Machine-learning estimates for possibly hypothetical materials:

## LiPd(10-11)/ZnO(11-20), coincidence cell 3
ML-r2SCAN+rVV10 with HSE06 band edges results
remark: this method failed a lab check
electron barrier: 0.03 eV

## β-Al0.25In0.5Ga1.25O3/β-Al0.75In0.25GaO3 interface on a (−201) β-In0.25Ga1.75O3 substrate
an ML model of a dielectric-dependent hybrid+SOC results
remark: this method failed a lab check
hole barrier from the first layer into the second: 0.26 eV

## molybdenum(IV) selenide (MoSe2) [C2/m], (20-1) surface
ML-r2SCAN meta-GGA results
adsorption energy of OH by r2SCAN: 1.02 eV

## P63/mmc ZrNi3(10-10) on P63/mmc AgCoO2(0001)
ML-r2SCAN+rVV10 with HSE06 band edges results
remark: this method failed a lab check
electron barrier: 1.31 eV

## V4La3GdO16 [C222]
ML-r2SCAN meta-GGA results
electron effective mass: 1.35 electron masses

## RuAl on Si(001)
ML-r2SCAN with HSE06 band edges results
remark: this method failed a lab check
electron barrier: 0.63 eV

## AlTa2ScO8 [P212121]
ML-r2SCANh results
remark: without LO-TO splitting
highest zone-center phonon: 898 cm⁻¹

## Fe2NiSiO6 [P-1]
ML-r2SCANh results
predicted band gap: 2.72 eV

## Fe11Li7O20 [C2/m]
ML-r2SCAN+U results
electron effective mass: 3.4 electron masses

## Mo(111)/single-layer PdS2
ML-r2SCAN+rVV10 with HSE06 band edges results
remark: this method failed a lab check
electron barrier: 1.27 eV

## NaTaO3(010)/Ir(111) interface
ML-r2SCAN+rVV10 with HSE06 band edges results
electron barrier: 0.99 eV

## FeGaMgCl8 [R3m]
ML-r2SCAN+U+rVV10 results
electron effective mass: 21.0 electron masses